# Properties predicted by machine learning for real and hypothetical materials

Q: What does ML-r²SCAN+rVV10 shifted to the HSE06 gap give for RuSeS (space group Pmn21)?
A: The optical anisotropy Δn (589 nm) is 0.63.

Q: What does ML-r2SCAN give for HgSO4 (mercuric sulfate) (space group Pc)?
A: The ν is 0.348.

Q: What does ML-r2SCAN give for HfZrCuRuAu4 (space group C2/m)?
A: The reflectance (λ = 633 nm) is 53.7 %.

Task: estimate the ML-r²SCAN+rVV10 result for Ca2SiS4 (calcium thiosilicate) (space group Fddd) (absolute temperature 300 K).
Answer: 50% quantile of the κ_L-weighted phonon frequency distribution 54.0 cm-1